Estimates, from a fitted model

# ML-estimated fundamental gap [eV]; ML-estimated enthalpy of formation from the elements [eV per atom]; ML-estimated modulus of elasticity [GPa]; ML-estimated bulk modulus B [GPa]
Li2CuTiSe4 is 1.48 -1.0 32.3 29.4
Gd4InSbS9 is 2.11 -1.7 74 64
PtClO2 is 1.70 -0.49 76 62
KIn0.4As0.6SnS4 is 2.28 -0.73 28.6 20.3
Na3B5CoO10 is 3.35 -2.4 78 66
Ga2Ag2Bi2S3Br8 is 2.12 -0.70 24.7 21.4
Bi0.8Au0.2SeI is 0.92 -0.31 27.1 22.3
Cs2DyTl3Te4 (cesium dysprosium thallium telluride) is 1.34 -0.9 26.2 18.3
AsF3 is 6.23 -2.2 16.8 9.1
K2BaNb2Se11 (potassium barium niobium selenide) is 1.54 -1.0 28.1 19.5
LiTlSe2 (lithium thallium selenide) is 1.41 -0.66 31.3 31.8
La(InSe2)3 is 1.06 -1.1 55 49.6
Aea2 Gd4Ga0.95Al0.05SbS9 is 2.38 -1.7 74 65
Ge0.9Pb2.1O4 is 3.10 -1.5 55 37.3
Sr0.6Ba0.4BiClO2 is 3.52 -2.2 56 43.5
Cs3Bi1.13Sc0.87Br9 (cesium bismuth scandium bromide) is 2.71 -1.7 19.5 14.7